Surrogate-model predictions

| Compound | Theory | Remark | Result |
|---|---|---|---|
| F-43m ZnS(110) on Fm-3m RbF(100) | estimated r2SCAN+rVV10 | - | ideal work of separation (W_sep) 0.2 J/m^2 |
| InAs(110)/TiO2(101) (I4_1/amd) interface | estimated r2SCAN+rVV10 | - | ideal work of separation (W_sep) 0.3 J/m^2 |
| C2/c Nb2O5(100) on I4/mmm Ba2ZrO4(110) | estimated r2SCAN+rVV10 | - | ideal work of separation (W_sep) 1.2 J/m^2 |
| Fm-3m Au(110) on C2/m CuAl(10-1) | estimated r2SCAN+rVV10 | - | ideal work of separation (W_sep) 3.1 J/m^2 |
| Fm-3m Ag(110) on Pm-3m LaSn3(100) | estimated r2SCAN+rVV10 | - | ideal work of separation (W_sep) 1.6 J/m^2 |
| Bi(01-12)/ScB2(10-11) interface | estimated r2SCAN+rVV10 | - | ideal work of separation (W_sep) 1.6 J/m^2 |
| TiAl(101) on ReB2(11−20) (rhenium diboride structure) | estimated r2SCAN+rVV10 | this method has passed no lab check, and failed one on pairs that react | separation work 4.8 J/m^2 |
| Hf(0001) on MoB(112) (α-MoB structure) | estimated r2SCAN+rVV10 | this method has passed no lab check, and failed one on pairs that react | separation work 4.5 J/m^2 |
| scheelite-type CaMoO4(001) with an Y(0001) overlayer | estimated r2SCAN+rVV10 | this method failed a lab check: a work of adhesion's change between two substrates | separation work 2.6 J/m^2 |
| hexagonal MoTe2(0001)/PbSe(100) interface | estimated r2SCAN+rVV10 | - | ideal work of separation (W_sep) 0.4 J/m^2 |
| TiH2(101)/Ta3AlC2(0001) interface | estimated r2SCAN+rVV10 | - | ideal work of separation (W_sep) 4.3 J/m^2 |
| NbB2(0001)/YMg(110) interface | estimated r2SCAN+rVV10 | - | ideal work of separation (W_sep) 4.1 J/m^2 |
| Im-3m Ta(110) on Pa-3 PdSb2(111) | estimated r2SCAN+rVV10 | - | ideal work of separation (W_sep) 3.1 J/m^2 |
| Mo2C(101)/NdGa2(0001) interface | estimated r2SCAN+rVV10 | - | ideal work of separation (W_sep) 3.5 J/m^2 |
| LaNi2(100)/TaON(100) interface | estimated r2SCAN+rVV10 | this method failed a lab check: work of separation | ideal work of separation (W_sep) 2 J/m^2 |
| CoSi2(110)/NdGa2(0001) interface | estimated r2SCAN+rVV10 | - | ideal work of separation (W_sep) 3.1 J/m^2 |
| ZnTe(111)A/BaAgSb(0001) interface | estimated r2SCAN+rVV10 | - | ideal work of separation (W_sep) 0.3 J/m^2 |
| RuTe2(100)/CaWO4(101) interface | estimated r2SCAN+rVV10 | - | ideal work of separation (W_sep) 0.3 J/m^2 |
| Sn(110)/K2MgH4(001) interface | estimated r2SCAN+rVV10 | this method failed a lab check: work of separation | ideal work of separation (W_sep) 0.3 J/m^2 |
| CdO(100)/cubic ZnS(100) interface | estimated r2SCAN+rVV10 | - | ideal work of separation (W_sep) 1 J/m^2 |
| Ta-terminated 211 MAX-type Ta2AlC(0001) with an Au(111) overlayer | estimated r2SCAN+rVV10 | this method has passed no lab check, and failed one on pairs that react | separation work 4 J/m^2 |
| FePd(101)/CuCl(110) interface | estimated r2SCAN+rVV10 | this method failed a lab check: work of separation | ideal work of separation (W_sep) 1.1 J/m^2 |
| Y2C3(110)/CuInSe2(110) interface | estimated r2SCAN+rVV10 | this method failed a lab check: work of separation | ideal work of separation (W_sep) 2 J/m^2 |
| Hf3Ge2(110)/NbGa3(101) interface | estimated r2SCAN+rVV10 | - | ideal work of separation (W_sep) 3.7 J/m^2 |